Estimates, from a fitted model

ML-estimated in-plane lattice constant [nm]:
EuMgPF (P4/nmm): 0.4113
Mn2.91Co0.09TeO6 (R-3): 0.916
Er2TeO2 (P-3m1): 0.3831
lanthanum calcium telluride La2.57Ca0.43Te4 (I-43d): 1.108
Al0.9Cr0.1 (Fm-3m): 0.935
calcium neodymium iron oxide CaNdFeO4 (I4/mmm): 0.4025
Zn0.06Fe0.94Cu2GeSe4 (I-42m): 0.5633
As(CH3)4HgF3 (P63/m): 1.125